formula  symmetry  system  functional  result
monoclinic ThTiB4  C2/m, monoclinic  v(Th)⁰, Th-rich  ML-r2SCAN  formation enthalpy 4.1 eV
Cmcm SnSe(010)/I-42d AgInSe2(110) junction  -  -  ML-r²SCAN+rVV10 with HSE06 band edges  valence band offset Ev(SnSe) − Ev(AgInSe2) 0.8 eV